Estimated by a model fitted to DFT

| crystal | theory | remark | work per unit area to separate the interface into two free surfaces [J/m²] |
|---|---|---|---|
| Fm-3m Pd(110) on R-3m RbDyO2(10-14) | ML-estimated r2SCAN+rVV10 | this method failed a lab check: work of separation | 1.42 |
| cubic V3Si(100)/delafossite PtCoO2(0001) junction | ML-estimated r2SCAN+rVV10 | - | 6.64 |
| B2 TiRe(100)/trigonal Ti3O(0001) junction | ML-estimated r2SCAN+rVV10 | - | 5.84 |
| hexagonal Y5Ge3(0001)/PuBr3-type DyCl3(010) junction | ML-estimated r2SCAN+rVV10 | this method failed a lab check: work of separation | 1.48 |
| tetragonal CdGeAs2(100)/orthorhombic TlF(100) junction | ML-estimated r2SCAN+rVV10 | - | 0.3 |
| cubic Pd16S7(110)/hexagonal Zr(10-11) junction | ML-estimated r2SCAN+rVV10 | - | 4.43 |
| hexagonal Pt2Si3(10-10)/orthorhombic Sr2Nb2O7(010) junction | ML-estimated r2SCAN+rVV10 | this method failed a lab check: work of separation | 0.92 |
| P4132 Ta3Al2C(100) on Fm-3m SrPo(100) | ML-estimated r2SCAN+rVV10 | this method failed a lab check: work of separation | 1.5 |
| I41md NbP(101) on I-42d AgAlS2(101) | ML-estimated r2SCAN+rVV10 | this method failed a lab check: work of separation | 1.81 |
| Mn5Si3-type Y5Si3(10-10)/monoclinic NbSe3(001) junction | ML-estimated r2SCAN+rVV10 | - | 2.37 |
| Fm-3m ScSb(100) on Pnma Li3PO4(101) | ML-estimated r2SCAN+rVV10 | this method failed a lab check: work of separation | 0.52 |
| hexagonal Pr(0001)/tetragonal ScPO4(100) junction | ML-estimated r2SCAN+rVV10 | this method failed a lab check: work of separation | 1.37 |
| body-centered tetragonal In(101)/tetragonal MoSi2(001) junction | ML-estimated r2SCAN+rVV10 | - | 1.54 |
| cubic Cu3Au(110)/hexagonal ScB2(10-11) junction | ML-estimated r2SCAN+rVV10 | - | 3.35 |
| hexagonal Mg(0001)/α-Ta(110) junction | ML-estimated r2SCAN+rVV10 | - | 2.8 |
| monoclinic Ni3Sn4(20-1)/hexagonal MnTe(0001) junction | ML-estimated r2SCAN+rVV10 | this method failed a lab check: work of separation | 1.26 |
| triclinic HfZrO4(001) [baddeleyite (001)]/cubic NaF(100) junction | ML-estimated r2SCAN+rVV10 | - | 0.78 |
| η′-Cu6Sn5(001)/orthorhombic BaI2(100) junction | ML-estimated r2SCAN+rVV10 | this method failed a lab check: work of separation | 0.43 |
| InSe(0001) [P-6m2]/hexagonal InN(0001)B junction | ML-estimated r2SCAN+rVV10 | - | 0.38 |
| Fm-3m LiF(100) on P63mc InN(11-20) | ML-estimated r2SCAN+rVV10 | - | 0.48 |
| cubic ZnS(110)/tetragonal HgCdTe2(112) [zincblende (110)] junction | ML-estimated r2SCAN+rVV10 | - | 0.3 |
| rhombohedral PdCoO2(01-12)/tetragonal Sr2Nb5O9(001) junction | ML-estimated r2SCAN+rVV10 | - | 1.77 |
| monoclinic Pt3Si(10-1)/CsCl-type YbIn(100) junction | ML-estimated r2SCAN+rVV10 | - | 3.55 |
| trigonal Ag2F(10-10)/α-BiTaO4(010) junction | ML-estimated r2SCAN+rVV10 | this method failed a lab check: work of separation | 1.07 |